Estimated by a model fitted to DFT

compound  functional  remark  work of separation [J m-2]
SrSe (100) on top of KI (100)  ML-predicted r2SCAN+rVV10  -  0.23
CuZn(110) on Nb2C(0001) (anti-CdI2 structure)  ML-predicted r2SCAN+rVV10  this method has passed no lab check, and failed one on pairs that react  3.95
Ir2Si (001) on top of ZrSi (111)  ML-predicted r2SCAN+rVV10  -  3.9
K2SO4 (100) on top of CaI2 (0001)  ML-predicted r2SCAN+rVV10  -  0.15
P4/nmm Ta2Se(001) on P-3m1 MgBr2(0001)  ML-predicted r2SCAN+rVV10  this method failed a lab check: work of separation  0.28
SrS2 (112) on top of AgYTe2 (100)  ML-predicted r2SCAN+rVV10  -  0.42
MoSi2 (110) with a Pb (111) overlayer  ML-predicted r2SCAN+rVV10  this method has passed no lab check, and failed one on pairs that react  1.45
Au (111) on top of Mo3B2 (110)  ML-predicted r2SCAN+rVV10  -  3.66